## TiCa6O8 [Fm-3m, cubic], Cr_{Ti} center
ML-HSE06 results
remark: further charges may be stable
charge-state transition level (+/0) referenced to the VBM: 1.3 eV

## W4TiN5 [C2/m, monoclinic], V_{N}⁰ center, under nitrogen-rich conditions
ML-r2SCAN results
defect formation enthalpy ΔH_f: 1.2 eV

## non-crystalline germanium-tellurium-selenium (27 at.% Ge, 65 at.% Te and 8 at.% Se)
ML-r2SCAN results
remark: a learned potential made the glass
total dielectric constant (electronic + ionic): 25

## Co2Pd9Cu [P4/mmm]
ML-r2SCAN results
bulk modulus B: 183 GPa

## Al2Sm10Cs2TeS20(100) surface [Pnma, orthorhombic]
ML-r2SCAN+rVV10 results
surface energy: 0.6 J/m^2

## B1 CdO(111) surface, from the bulk band edges
ML-r2SCAN results
ionization energy: 5.8 eV

## Bi3SbO7 [P21, monoclinic]
ML-HSE06 results
predicted E_gap: 3.5 eV

## Ir3Tm2Ho2 [R-3m, rhombohedral]
ML-r2SCAN results
modulus of elasticity in shear: 48 GPa

## La2Te2S [Pnma], (100) surface
ML-r2SCAN results
surface energy: 0.5 J/m^2

## VLa2N3(001) surface [Immm, orthorhombic]
an ML model of the study of adsorption in HSE06 (starting from r2SCAN's structures) results
E_ad of H using HSE06: -0.4 eV

## Mg5SiAs6 [P-1], (1-10) surface, from the bulk band edges
ML-HSE06 results
ionization energy: 4.8 eV

## amorphous Si66P28Hf6 oxide
ML-r2SCAN with HSE06's shift results
remark: a learned potential made the glass; this method failed a lab check
predicted E_Tauc: 6.9 eV